| Crystal | Space group | System | Functional | Remark | Result |
|---|---|---|---|---|---|
| gadolinium trichloride | C2/m | hafnium-on-gadolinium substitution | ML-DFT-HSE06 | further charges may be stable | E(0/−) - E_VBM 5.4 eV |
| amorphous Si29Ge20S51 | - | - | ML-r²SCAN+D3 | a learned potential made the glass | predicted energy gap excluding band tails 2.0 eV |
| Na2SrCuV2O8 | C2/c | 300 K | ML-DFT-r2SCAN | - | monoisotopic lattice thermal conductivity 1.8 W/m·K |
| crystalline ReRhN2 gate electrode on a-ZrO2 | - | - | ML-DFT-r2SCAN | a learned potential made the glass | W_sep (unrelaxed) 2.0 J/m² |
| CoAu2Sn4(11-23) | R-3m | - | ML-r²SCAN+rVV10 | - | surface energy γ 1.0 J/m² |
| Y16Al15TiO48 | P-1 | Ti vacancy | ML-DD-RSH-CAM | further charges may be stable | E(0/−) - E_VBM 2.4 eV |
| RuZnAs | Pmn21 | - | ML-DFT-r2SCAN | - | ΔHf -0.2 eV per atom |
| Mg3Al3Rh3SO11 | R-3c | - | ML-DFT-HSE06 | - | ε∞ 4.1 |
| Ni(001) on B-ended W2B(001) (CuAl2 structure) | - | - | ML-r²SCAN+rVV10 | this method failed a lab check | work of separation W_sep 4.9 J/m² |
| A15 columbium(110) | - | - | ML-r²SCAN+rVV10 | - | work function Φ 4.0 eV |
| Mg2ScPt3Rh3O14 | C2/c | - | ML-DFT-r2SCAN | - | ΔHf -1.5 eV per atom |
| Tl3YSc2O6 | C2/m | - | ML-r²SCAN+rVV10 | - | hole effective mass mp* 0.5 m_0 |
| InGaAs2(001)/PtPb4 interface | - | - | ML-r²SCAN with HSE06 band edges | this method failed a lab check | Schottky barrier to the conduction band 0.1 eV |
| Al2SiO5(001)–palladium(001) interface | - | - | ML-r²SCAN+rVV10 | this method failed a lab check | work of separation W_sep 1.0 J/m² |
| MgFeAlTe4 | P3m1 | migration of the tellurium vacancy, ion charge: -2, path: the easiest | ML-r²SCAN+rVV10 on a learned potential's paths | - | migration energy barrier 0.9 eV |
| 3C-SiC(001)/Sc3CoC4 interface | - | - | ML-r²SCAN with HSE06 band edges | this method failed a lab check | Schottky barrier to the conduction band 0.3 eV |